crystal	space group	system	functional	remark	result
LaMg2GaO5	Cmcm	(131) surface	ML-r2SCAN meta-GGA	-	ionization potential (IP) 5.6 eV
Ag2MoIn	No. 225	-	ML-r2SCAN meta-GGA	-	estimated band-gap energy 0.0 eV
CaLa8Gd2MnO16	No. 31	-	ML-r2SCAN meta-GGA	-	shear elastic modulus 43 GPa
CoGe2O4	No. 91	-	ML-r2SCAN+U	-	effective mass (holes) 2.8 m_0
amorphous Si41Ba36Hf23 oxide	-	-	ML-r2SCAN+rVV10	a learned potential made the glass	formation energy -3.3 eV atom⁻¹
cesium telluride	No. 225	tellurium self-interstitial (Te_i), under the most favorable growth conditions for the defect	ML-r2SCAN+rVV10 with HSE06 band edges	further charges may be stable	formation energy ΔE_f with the Fermi level at the center of the bandgap 0.9 eV
ScNi2Ga/AlGaSb2(001) metal-semiconductor junction	-	-	ML-r2SCAN with HSE06 band edges	this method failed a lab check	n-type barrier height 0.2 eV
C12H24HgI2O6	C2/m	-	ML-HSE06 hybrid DFT	-	estimated band-gap energy 4.1 eV
Hf(0001)–single-layer HfSe2 interface	-	-	ML-r2SCAN+rVV10 with HSE06 band edges	this method failed a lab check	n-type barrier height 0.2 eV
Al6S7	No. 11	sulfur vacancy (V_S), under the most favorable growth conditions for the defect	ML-r2SCAN with HSE06 band edges	further charges may be stable	formation energy ΔE_f with the Fermi level at the center of the bandgap 1.6 eV
Zr5Sn3O	No. 193	-	ML-DFT (PBEsol)	-	bulk modulus B 131 GPa
Ba2Sr13	No. 2	-	ML-r2SCAN meta-GGA	-	formation enthalpy 0.0 eV atom⁻¹
Ag5Ga2	C2/c	-	ML-HSE06 hybrid DFT	-	estimated band-gap energy 0.0 eV
Mg2SnO4	C2	-	ML-r2SCAN+rVV10	-	formation enthalpy -2.5 eV atom⁻¹
ScGd3N4	Cm	Gd and Sc on each other's sites, charge: 0	ML-r2SCAN meta-GGA	-	formation energy of a close antisite pair -0.1 eV
amorphous La54Se46 oxynitride with 33% N	-	-	an ML model of a learned potential	-	ρ_mass 5.3 g/cm3
CaGe/AlGaN2(10-10) metal-semiconductor junction	-	-	ML-r2SCAN with HSE06 band edges	this method failed a lab check	n-type barrier height 1.6 eV
rhodium	-	dilute Au impurity	ML-r2SCAN meta-GGA	-	enthalpy of solution from the pure element 0.8 eV
samarium selenite	No. 2	substitutional palladium on the selenium site (Pd_Se)	ML-HSE06 hybrid DFT	further charges may be stable; 4f levels left out	trap level E_t − E_v (0/−1) 2.1 eV
Ca3Ni7O2	No. 166	-	ML-r2SCAN meta-GGA	-	shear elastic modulus 60 GPa
SrZn(CO3)F2	No. 176	fluorine vacancy (V_F)	ML-DD-RSH-CAM	further charges may be stable	trap level E_t − E_v (+1/0) 7.5 eV
Rb2MnVS4	No. 70	-	ML-r2SCAN+rVV10	without LO-TO splitting	maximum zone-center phonon frequency (no LO-TO splitting) 452 cm-1
Sn(101)–single-layer WSSe (Se side down) interface	-	-	ML-r2SCAN+rVV10 with HSE06 band edges	this method failed a lab check	n-type barrier height 1.1 eV
a-SiMgBOxNy (Si:Mg:B = 71:23:6, O:N = 46:54)	-	-	ML-r2SCAN+rVV10	a learned potential made the glass	elastic modulus 156 GPa
Y2VIrO8	P-1	at 300 K	ML-r2SCAN meta-GGA	-	monoisotopic lattice thermal conductivity 5 W/m·K
junction between CdS1−xSex (x = 0.3125) and Al0.625Ga0.375As0.375Sb0.625 grown on In0.5Al0.5As(001)	-	-	ML-HSE06 + SOC	this method failed a lab check	conduction band offset of Al0.625Ga0.375As0.375Sb0.625 with respect to CdS0.6875Se0.3125 1.1 eV
Zn(10-10)–single-layer PdS2 interface	-	-	ML-r2SCAN+rVV10	-	unrelaxed work of separation W_sep 0.4 J m-2
bismuth sulfate	No. 15	-	ML-r2SCAN, quasi-harmonic to first order	-	r²SCAN orientation-averaged coefficient of linear thermal expansion at room temperature 13 ppm/°C
NdPt2(111) (Fd-3m)/B4C(010) (Cm) Schottky contact	-	-	ML-r2SCAN+rVV10 with HSE06 band edges	this method failed a lab check; 4f levels left out	n-type barrier height 2.5 eV
P42/ncm AuBr(001) on R-3m SrCN2(11-20)	-	-	ML-r2SCAN+rVV10 with HSE06 band edges	-	valence band offset of AuBr with respect to SrCN2 -0.7 eV
Ba3In4O9	P1	temperature: 300	ML-r2SCAN meta-GGA	-	isotropic average of the lattice thermal conductivity tensor at room temperature without isotopic disorder (phonon Boltzmann equation, r2SCAN meta-GGA) 1.2 W/m·K
Fe5Ni5Cu2	C2/m	(010) surface	ML-r2SCAN meta-GGA	-	E_vac − E_F 4.6 eV